Learned estimates of DFT results for known or invented materials

compound; space group; theory; room-temperature resistivity [micro-ohm cm]
ZrTaCoCu; No. 187; ML-DFT (r2SCAN); 66
Zr4Pt2N; No. 227; ML-DFT (PBEsol); 174
In4SiSe3; No. 166; ML-DFT (r2SCAN); 64
NiRh5Al6; No. 71; ML-DFT (r2SCAN); 9.8
Ga2FeSbAs2; P-6m2; ML-DFT (r2SCAN); 66
Ta2Ga; No. 140; ML-DFT (r2SCAN); 28.5
YH2 (yttrium(II) hydride); No. 225; ML-DFT (PBEsol); 13.6
Bi7SbAu5; No. 11; ML-PBEsol+SOC; 57
CaIn3Ga2C; No. 38; ML-DFT (PBEsol); 29.1
Nd2RhMg; P21/m; ML-DFT (r2SCAN); 68
Mo4Ga3Zn17; No. 2; ML-DFT (PBEsol); 34.8
Mn5Ge3; No. 193; ML-DFT (r2SCAN); 57
TiSi (titanium monosilicide); No. 62; ML-DFT (r2SCAN); 20.4
Sn4Bi; No. 166; ML-DFT (PBEsol); 13.7
La3Ag2Ge2Si4; No. 71; ML-DFT (r2SCAN); 49
Zr2BeBN; R3m; ML-DFT (PBEsol); 11.1
LaRu2Ga2; No. 139; ML-DFT (r2SCAN); 35.0
CoNiAs2; P-3m1; ML-DFT (r2SCAN); 14.7
Zr7Tl2C6; No. 166; ML-DFT (r2SCAN); 24.9
Nb2MoPd; No. 139; ML-DFT (r2SCAN); 24.5
NpMn2; Fd-3m; ML-DFT (r2SCAN); 58
TiRh4Al3; No. 157; ML-DFT (r2SCAN); 25.7
YRe4Si2B2; No. 51; ML-DFT (r2SCAN); 83
ZrTl2V3GeSe7; P63/mmc; ML-DFT (r2SCAN); 172